However they are worded, all statements below give machine-learned estimates of the named method's results, not calculations or measurements. Some random noise has been added.

The table lists the ML-HSE06 binding energy of the complex for neutral defects (energy cost of separating the pair) for the complex formed by substitutional arsenic on the oxygen site and the palladium interstitial in cubic diindium trioxide as 2.0 eV.
For a B atom occupying a Zn lattice site adjacent to Co at an interstitial site in cubic ZnTe (No. 216), we find the ML-HSE06 pairing energy (neutral defects, > 0 is attractive) to be 1.8 eV.
ML-HSE06 predicts the Eb (neutral defects, isolated defects minus complex) for Pt on Ga's site next to Zn on Ga's site in zinc-blende GaSb (F-43m) to be -0.3 eV.
Estimated Eb (positive if bound) for neutral defects for a complex of a Mo atom occupying a La lattice site and a vanadium atom occupying a La lattice site in A-La2O3 (ML-HSE06): about 0.17 eV.
Next is an adsorbed Ta atom next to Sb on the Te sublattice in monolayer molybdenum ditelluride (remark: all defects neutral), where ML-HSE06 puts the defect-defect binding energy at about 0.2 eV.
In the case of Fe on Ce's site next to interstitial F in ceria (CeO2) (Fm-3m), the pair binding energy (energy cost of separating the pair) for neutral defects from ML-HSE06 is about 0.8 eV.
ML-HSE06 puts the binding energy (positive if they attract) (between neutral defects) for a pair made of S substituting for O and the Pt interstitial in rhombohedral lanthanum aluminate (R-3c, #167) at 0.5 eV.
The ML-HSE06 functional places the binding energy E_b (positive means attraction) for neutral defects for the N_i–Nb_i pair in zincblende GaAs at 2.9 eV.
